# ML estimates for known or invented materials (not calculations)

At the ML-HSE06 + SOC level, the In0.1875Al0.6875Ga0.125P/Al0.75Ga0.25As0.75P0.25 interface on GaP0.75Sb0.25(001) (remark: this method failed a lab check) shows a conduction band step from the first layer to the second layer of 0.19 eV.

At the ML-DFT-r2SCAN level, a-ZrO2 with a Pd3Au metal gate (remark: a learned potential made the glass; this method failed a lab check) shows an effective metal work function of 4.95 eV.

According to ML-RPBE, the Ca12Fe3Cu2Pt(011) surface (space group P1) has a RPBE adsorption energy of H of -0.59 eV.

At the ML-r2SCAN+rVV10 level, Na2KScBi2 (space group Ibam) shows an electron effective mass of 1.91 m_0.

According to ML-r2SCAN+U, Cu3Co9O16 (space group P-4) has a hole mass of 7.4 m_0.

At the ML-DFT-r2SCAN level, Zr2N (space group Pmmn) shows a ρ(300 K) of 54 μΩ·cm.

At the ML-DFT-r2SCAN level, MnRuRhSi (space group F-43m) shows a formation enthalpy of -0.64 eV/atom.

According to ML-DFT-HSE06, amorphous 30.7La2O3–36.6SiO2–32.7MgO (mol%) (remark: a learned potential made the glass) has an estimated electronic gap counting tail states of 5.35 eV.

At the ML-DFT-r2SCAN level, the BeCrP2O7(101) surface (space group P21) shows a VBM depth below vacuum of 5.09 eV.

At the ML-DFT-r2SCAN level, the InGaSe2(100) surface (space group I4/mcm) shows a WF of 5.03 eV.

According to ML-r2SCAN+rVV10, PuHf3Co2Se9S (space group Fm-3m) has an estimated electronic band gap of 0.00 eV.

At the ML-r2SCAN+rVV10 with HSE06 band edges level, CoSn2(100) (I4/mcm) on top of ZrGeTe4(010) (Cmc21) (remark: this method failed a lab check) shows a Schottky barrier height for electrons of 0.45 eV.

At the ML-DFT-HSE06 level, Rb2BiSbTe4 (space group P21) shows an estimated electronic band gap of 1.36 eV.

At the ML-r2SCAN+rVV10 with HSE06 band edges level, 1L MoS2 in contact with VS2 (remark: this method failed a lab check) shows a Schottky barrier height for electrons of 1.34 eV.

At the ML-DFT-r2SCAN level, the Nb12InPbSi4N6(110) surface (space group P1) shows a surface energy of 1.53 J m⁻².

According to ML-r2SCAN+rVV10, Bi4HgS7 (space group P-3m1) (T/K = 300) has a phonon thermal conductivity of the isotopically pure crystal of 1.41 W m-1 K-1.